ML-r2SCAN gives Sr₇LaAl₇Ag₁₀Pt₁₄ [P1̄] a C12 of 69 GPa.
ML-r2SCAN gives LaSiInO₅ [P3₁] a C12 of 99 GPa.
ML-r2SCAN gives Al₂NiCuGe₂ [Ibam] a C12 of 74 GPa.
ML-r2SCAN gives SrVAsO₆ [P312] a C12 of 131 GPa.
ML-r2SCAN gives V3In7 [C2/m] a C12 of 45 GPa.
ML-r2SCAN gives SrY2In3 [P4/mmm] a C12 of 44 GPa.
ML-r²SCAN+rVV10 predicts that Be₅Zn₅Hg₂I₁₂F₁₂ [P6₃mc] has a C12 of 22 GPa.
ML-r2SCAN gives Hf₄Co₃Pt [Pm] a C12 of 132 GPa.
ML-r2SCAN gives Lu4AgZn [Pm] a C12 of 44 GPa.
ML-r²SCAN+U and HSE06 gives MnFe₂PbO₆ [Cmm2] a C12 of 109 GPa.
ML-r²SCAN+rVV10 gives YCuSeS [Pnma] a C12 of 48 GPa.
ML-r2SCAN gives Sc₂NbFe [Imm2] a C12 of 50 GPa.